Estimated by a model fitted to DFT

compound	method	remark	result
cubic HfRu (100) on a hexagonal YSi2 (10-10) substrate	ML-r2SCAN+rVV10	-	work of separation (WoS) 4.46 J/m2
tetragonal NbP (001) on a face-centered cubic Pd (111) substrate	ML-r2SCAN+rVV10	-	work of separation (WoS) 5.08 J/m2
Pm-3m YbHg(110) on P4/nmm ThOS(001)	ML-r2SCAN+rVV10	this method failed a lab check: work of separation	work of separation (WoS) 1.14 J/m2
cubic Ca (110) on an orthorhombic AlInN2 (010) [wurtzite (10-10)] substrate	ML-r2SCAN+rVV10	this method failed a lab check: work of separation	work of separation (WoS) 2.61 J/m2
tetragonal BaMoO4 (112) on a trigonal AgScSe2 (10-14) substrate	ML-r2SCAN+rVV10	-	work of separation (WoS) 0.53 J/m2
cubic TiC (100) on a hexagonal ZrNi3 (10-11) substrate	ML-r2SCAN+rVV10	-	work of separation (WoS) 3.84 J/m2
P4/mmm NbIr(110) on P63/mmc TaS2(0001)	ML-r2SCAN+rVV10	-	work of separation (WoS) 2.64 J/m2
trigonal TiSe2 (0001) on a B1 TbTe (100) substrate	ML-r2SCAN+rVV10	-	work of separation (WoS) 0.91 J/m2
tetragonal TaO2 (100) on a fcc Cu (100) substrate	ML-r2SCAN+rVV10	-	work of separation (WoS) 0.83 J/m2
tetragonal CuAu (110) on a rhombohedral Ba2NF (01-12) substrate	ML-r2SCAN+rVV10	this method failed a lab check: work of separation	work of separation (WoS) 0.81 J/m2
CrB-type TaB (010) on a trigonal Ti2O (01-11) substrate	ML-r2SCAN+rVV10	-	work of separation (WoS) 4.23 J/m2
Pm-3m HfRu(100) on P21/c Ba3P14(010)	ML-r2SCAN+rVV10	this method failed a lab check: work of separation	work of separation (WoS) 3.02 J/m2
Zn(0001) on NbB(010) (CrB structure)	ML-r2SCAN+rVV10	this method has passed no lab check, and failed one on pairs that react	interfacial cleavage energy 3.2 J/m2
rhombohedral Bi2Te2S (0001) on a wurtzite-stannite Cu2HgSiS4 (010) substrate	ML-r2SCAN+rVV10	-	work of separation (WoS) 0.27 J/m2
cubic CaS (100) on an orthorhombic LaAsTe (101) substrate	ML-r2SCAN+rVV10	-	work of separation (WoS) 0.49 J/m2
I4/mcm Mo2B(101) on Pm-3m HoMg(100)	ML-r2SCAN+rVV10	-	work of separation (WoS) 3.49 J/m2
cubic CdSe (110) on an orthorhombic Y3TaO7 (100) substrate	ML-r2SCAN+rVV10	-	work of separation (WoS) 0.81 J/m2
cubic LuRh2 (110) on a tetragonal RbAlF4 (001) substrate	ML-r2SCAN+rVV10	this method failed a lab check: work of separation	work of separation (WoS) 0.28 J/m2
cubic SrPd2 (100) on a cubic V3Sn (100) substrate	ML-r2SCAN+rVV10	-	work of separation (WoS) 2.86 J/m2
hexagonal LaBr3 (11-20) on a chalcopyrite CuBS2 (110) substrate	ML-r2SCAN+rVV10	-	work of separation (WoS) 0.22 J/m2
Fm-3m PbS(111) on R-3 SbI3(0001)	ML-r2SCAN+rVV10	-	work of separation (WoS) 0.26 J/m2
Pm-3m ScRh3(111) on Cmce P(010)	ML-r2SCAN+rVV10	this method failed a lab check: work of separation	work of separation (WoS) 2.71 J/m2
cubic Nb3Al2C (110) on a cubic V3Sb (110) substrate	ML-r2SCAN+rVV10	-	work of separation (WoS) 5.4 J/m2
hexagonal PtSn (10-10) on a monoclinic Pt5Se4 (001) substrate	ML-r2SCAN+rVV10	-	work of separation (WoS) 1.23 J/m2